About these data: all values are estimated by a machine-learned model of the named method and are neither calculated nor measured. Some random noise has been added.

Note that the ML-estimated HSE06 interstitial binding energy (relative to the existing neutral cluster and a distant neutral interstitial, positive if bound) for interstitial Co held at a vacancy whose nearest neighbours include two Te in silicon is about 2.3 eV.
The ML-estimated HSE06 functional places the neutral complex binding energy for the 1NN complex of one Re atom in place of a host Ge atom with B substituting for Si in SiGe, ordered as zinc blende (the real alloy is random) at 0.5 eV.
For reference, the ML-estimated HSE06 incremental interstitial binding energy for Ge (Fd-3m) containing an interstitial B atom attached to a vacancy with four Ga on neighbouring lattice sites (remark: all defects neutral) is 4.38 eV.
According to ML-estimated HSE06, the binding energy of the added interstitial for the Au_i defect held at a vacant site bordered by four Al in substitutional positions in Ge (Fd-3m) (remark: all defects neutral) equals about 4.5 eV.
ML-estimated HSE06 puts the pairing energy (isolated neutral defects minus neutral pair, positive if bound) for a complex of a single Cr interstitial and Ag occupying one Si site at nearest-neighbour separation in SiGe at 2.0 eV.
Using ML-estimated HSE06, we find that the defect binding energy (pair and separate parts all uncharged, positive means bound) for substitutional Au on the Si site as a nearest neighbour of a single Au atom replacing Ge in SiGe, ordered as zinc blende (the real alloy is random) is 0.72 eV.
Turning to a complex of Al on a host lattice site and the S_i defect at nearest-neighbour separation in germanium, the ML-estimated HSE06 defect-pair binding energy (all species neutral, positive for attraction) amounts to 0.80 eV.
The ML-estimated HSE06 result for the neutral binding energy (referenced to the two isolated neutral defects, positive if pairing is favoured) of the 1NN complex of one vanadium atom in an interstitial position with Ca at a site normally held by Si in SiGe, ordered as zinc blende (the real alloy is random) is 2.21 eV.
For the defect binding energy (pair and separate parts all uncharged, positive means bound) for the H_i defect adjacent to Mg at a site normally held by Si in silicon, the ML-estimated HSE06 value is about 2.3 eV.
